# Neural-network predictions for possibly hypothetical materials

ML-r²SCAN predicts that VFe3Co3Si4 (P-3m1) has a plasma energy of 2.27 eV.
ML-r2SCAN with hybrid band edges predicts that a-Hf0.8Mg0.2O1.8 on top of 4H-SiC (remark: a learned potential made the glass; this method failed a lab check) has a ΔE_c (Hf0.8Mg0.2O1.8 relative to 4H-SiC) of 0.90 eV.
ML-r²SCAN gives the (211) facet of Pd12Si (Im-3) a work function of 4.95 eV.
ML-r2SCAN+U gives a neutral O vacancy in ScPO4 (Cmcm) (O-rich) an energy of formation of 4.76 eV.